The following values are all machine-learning estimates of the named functional's results, rather than calculations or measurements. Some random noise has been added.

ML-r2SCAN+rVV10 work of separation (relaxed, with the impurity staying on whichever surface gives the lower energy) for RuAl(110) deposited over S at 3/4 monolayer coverage on In2O3(110) (bixbyite structure) (remark: this method failed a lab check: a work of adhesion's change between two substrates): 0.63 J/m2.
Turning to the SBV complex in Si, the ML-HSE06 total complex binding energy (summed formation energies of the neutral constituents minus that of the neutral cluster) amounts to 3.7 eV.
With exchange and correlation described by ML-r2SCAN, the segregation energy (final minus initial energy as the dopant leaves the semiconductor interior for the best interface site) for one Ga atom in place of a host Si atom at the interface between Y5Ge3 and Si(111) (remark: an idealized interface) is -1.13 eV.
When Au(001) bonded to In2O3(110) (bixbyite structure) with 2.8e14 atoms/cm² of B in between (remark: not checked against measurements) is treated with ML-r2SCAN, the interfacial work of separation (both surfaces relaxed, impurity retained by the one that binds it more strongly) is 0.4 J/m2.
The segregation energy per atom (most stable interface position minus a position inside the semiconductor) for As on a host lattice site at the junction of Ti3Rh5 and Si(110) (remark: an idealized interface), according to ML-r2SCAN, is -0.69 eV.
Density functional theory with ML-r2SCAN puts the dopant segregation energy (best interface site relative to the semiconductor interior, negative if the interface is preferred) for a single Bi atom replacing Si at the interface that Si(110) forms with Cu (remark: an idealized interface) at -0.9 eV.
Result for interstitial W at the interface that Si(001) forms with Er5Si3 (remark: an idealized interface), ML-r2SCAN level, best-site segregation energy: -2.4 eV.
The value we adopt for the ML-r2SCAN relaxed adhesion energy (work per area to split the interface, minimized over which surface keeps the impurity) of Y(0001) deposited over C at an areal density of 9.3 nm^-2 on rock salt-type HfC(001) (remark: not checked against measurements) is 1.73 J/m2.
With exchange and correlation described by ML-HSE06, the defect-pair binding energy (all species neutral, positive for attraction) for As at a site normally held by O directly beside N at an interstitial site in zircon, ZrSiO4 is 3.6 eV.
Note that the ML-HSE06 association energy (energy released on pairing, with all species neutral) for a defect pair in silicon with an interstitial N atom next to the Fe_i defect is 1.85 eV.
With exchange and correlation described by ML-HSE06, the pair dissociation energy (energy needed to split the neutral pair into isolated neutral defects) for a complex of an interstitial Cl atom and the Li-on-W substitution at nearest-neighbour separation in bulk 2H-WS2 is 1.30 eV.
This section concerns an extra Ta atom between lattice sites next to one N atom in an interstitial position in litharge-type SnO, whose neutral binding energy (referenced to the two isolated neutral defects, positive if pairing is favoured) in ML-HSE06 is about 2.3 eV.
Based on ML-HSE06, the association energy (energy released on pairing, with all species neutral) for substitutional Pd on the Ge site and the La-on-Ge substitution on neighbouring sites in germanium is estimated at 1.74 eV.
Based on ML-r2SCAN+rVV10, the relaxed separation energy per unit area for Si-ended La2SiO5(010) (X1 oxyorthosilicate structure) covered first with 1.1e15 C atoms per square centimetre and then with Ru(0001) (remark: this method failed a lab check: a work of adhesion's change between two substrates) is estimated at 1.1 J/m².
If ML-HSE06 is used for Sr at a site normally held by Ge directly beside Be at a site normally held by Ge in germanium (remark: all defects neutral), the resulting pairwise binding energy is 1.4 eV.
Q: What is the ML-r2SCAN work of separation for the Ni(001)/bixbyite-type In2O3(110) interface with F at an areal density of 9.6 nm^-2 (remark: not checked against measurements)? A: 0.70 J/m².
For the neutral-state binding energy for a single Sc interstitial in the first coordination shell of an extra Nb atom between lattice sites in AlN (P63mc), the ML-HSE06 value is about 1.2 eV.
